Surrogate-model predictions

| Formula | Space group | Case | Theory | Result |
|---|---|---|---|---|
| 2H-WS2 | - | W vacancy and one Ga atom in place of a host W atom on neighbouring sites | ML-predicted HSE06 | binding energy when E_F lies at mid-gap 0.4 eV |
| monoclinic ZrO2 | - | complex of S in place of one O atom and a Mn interstitial | surrogate HSE06 | complex binding energy with E_F at mid-gap 0.36 eV |
| periclase (MgO) | - | Re_Mg-Li_i pair | ML-predicted HSE06 | energy released by the reaction Re_Mg(0) + Li_i(+1) → Re_Mg–Li_i(+1) 0.18 eV |
| monoclinic HfO2 | - | tungsten substituting for hafnium next to a beryllium interstitial | surrogate HSE06 | binding energy (positive if they attract) (W_Hf(-1) + Be_i(0) → W_Hf–Be_i(-1)) 0.76 eV |
| diamond-cubic Ge | Fd-3m | single Zn atom replacing Ge paired with the V_Ge defect at nearest-neighbour distance | estimated HSE06 | reaction energy gain for Zn_Ge(-2) + v_Ge(0) + 2 h⁺ → Zn_Ge–v_Ge(0) 1.34 eV |
| 4H-SiC | - | substitutional Y on the C site paired with Ga substituting for C at nearest-neighbour distance | ML-estimated HSE06 | binding energy for E_F pinned at mid-gap 1.02 eV |
| α-Al2O3 | - | K on Al's site next to interstitial O | ML-HSE06 | binding energy for all-neutral constituents 1.89 eV |
| zinc-blende GaAs | F-43m | nearest-neighbour pair of one Mn atom in place of a host Ga atom and Sn substituting for Ga | ML-predicted HSE06 | energy gain upon Mn_Ga(-1) + Sn_Ga(+1) → Mn_Ga–Sn_Ga(0) 0.32 eV |